Estimates, from a fitted model

# ML-estimated elastic modulus E [GPa]; ML-estimated Debye temperature [K]
In2W | 130, 240
Ti0.36Ta0.344Nb0.086V0.21C | 500, 700
Sc1.09Yb0.91Si2O7 | 200, 570
Y3InN | 170, 370
CoRu3In4 | 170, 300
Lu0.96Tm0.04 | 71, 180
NdAg4P2 | 90, 230
Tm2C3Cr | 230, 440
Ba2SrO3 | 110, 320
FeCu2O3 | 110, 370
Ba0.92Ni4Sb5.61Sn6.39 | 110, 270
orthorhombic CoB0.5Fe0.5 (Pnma) | 260, 500
V2CuC | 190, 450
Nb2CSe | 220, 400
FeYB2 | 270, 570
Ti0.28Zr0.6555Sc0.0345V0.03C | 390, 720